Machine-learning estimates, not calculations

{"formula": "Pnma IrSi(101) on R-3m RbNdSe2(10-14)", "xc": "ML-estimated r2SCAN+rVV10", "remark": "this method failed a lab check: work of separation", "work of separation [J/m²]": 0.97}
{"formula": "R-3m PdCoO2(01-15)/Cmc21 BaZnF4(010)", "xc": "ML-estimated r2SCAN+rVV10", "remark": "this method failed a lab check: work of separation", "work of separation [J/m²]": 0.65}
{"formula": "P212121 ZnO2H2(101)/Fm-3m SrSe(100)", "xc": "ML-estimated r2SCAN+rVV10", "work of separation [J/m²]": 0.51}
{"formula": "Pm-3m LaPd3(111)/Pbcn W2C(101)", "xc": "ML-estimated r2SCAN+rVV10", "work of separation [J/m²]": 3.07}
{"formula": "P63/mcm Hf5Ge3(10-10)/P-3m1 HfS2(0001)", "xc": "ML-estimated r2SCAN+rVV10", "remark": "this method failed a lab check: work of separation", "work of separation [J/m²]": 2.02}
{"formula": "P4/mmm NbRu(101)/Pnna SnWO4(010)", "xc": "ML-estimated r2SCAN+rVV10", "remark": "this method failed a lab check: work of separation", "work of separation [J/m²]": 1.82}
{"formula": "Pm-3m ErMg(100)/F-43m AlP(100)", "xc": "ML-estimated r2SCAN+rVV10", "remark": "this method failed a lab check: work of separation", "work of separation [J/m²]": 3.15}
{"formula": "P6322 Ni3N(10-11)/Immm K2PtS2(011)", "xc": "ML-estimated r2SCAN+rVV10", "remark": "this method failed a lab check: work of separation", "work of separation [J/m²]": 1.29}
{"formula": "Tl(0001) on SrF2(110) (fluorite type)", "xc": "ML-estimated r2SCAN+rVV10", "remark": "this method failed a lab check: a work of adhesion's change between two substrates", "work of separation [J/m²]": 0.34}
{"formula": "R3m InSe(0001)/P63/mmc MoSe2(0001)", "xc": "ML-estimated r2SCAN+rVV10", "work of separation [J/m²]": 0.27}
{"formula": "R-3m RbLaO2(10-14)/P4/nmm BiOF(001)", "xc": "ML-estimated r2SCAN+rVV10", "work of separation [J/m²]": 0.75}
{"formula": "Pm-3m MgAg(110) on Im-3m Nb(110)", "xc": "ML-estimated r2SCAN+rVV10", "work of separation [J/m²]": 3.05}
{"formula": "Re(0001) on BiOCl(001) (matlockite structure)", "xc": "ML-estimated r2SCAN+rVV10", "remark": "this method failed a lab check: a work of adhesion's change between two substrates", "work of separation [J/m²]": 0.46}
{"formula": "Fm-3m Co(110)/P2/c MgWO4(010)", "xc": "ML-estimated r2SCAN+rVV10", "remark": "this method failed a lab check: work of separation", "work of separation [J/m²]": 0.94}
{"formula": "P21/m ZrTe3(001)/Fm-3m Co2MnGa(110)", "xc": "ML-estimated r2SCAN+rVV10", "work of separation [J/m²]": 1.76}
{"formula": "Pm-3m ScAl3(100)/Fm-3m SrS(100)", "xc": "ML-estimated r2SCAN+rVV10", "remark": "this method failed a lab check: work of separation", "work of separation [J/m²]": 1.22}